Approximate values from a learned model for materials that may not exist

compound, space group, system, functional, remark, result
Co2HfTi4VZr, P4/mmm, -, ML-DFT (r2SCAN), -, bulk modulus K 123 GPa
BaCoFe3HoO7, P1, -, ML-r²SCAN+U, -, hole eff. mass 8.2 m_e
magnesium titanium nitride (MgTi2N3), Pnma, (010) face, ML-RPBE, -, RPBE adsorption energy of COOH -0.45 eV
1L-BiOBr in contact with Ru(10-10), -, -, ML-r²SCAN+rVV10, -, unrelaxed work of separation W_sep 0.71 J m⁻²
lanthanum copper nickel oxide (La2CuNiO5), P2/c, (100) face, ML-r²SCAN+U, -, ionization energy 5.20 eV
In0.6875Ga0.3125P–GaAs0.25Sb0.75 heterointerface (substrate: Al0.5Ga0.5As(001)), -, -, ML-HSE06 + SOC, this method failed a lab check, conduction band step from In0.6875Ga0.3125P to GaAs0.25Sb0.75 0.19 eV
intermetallic BaYNi10, Pmmm, -, ML-DFT (r2SCAN), -, bulk modulus K 131 GPa
thallium mercury chloride (Tl2HgCl8), C2/m, -, ML-r²SCAN+rVV10, -, bulk modulus K 16.7 GPa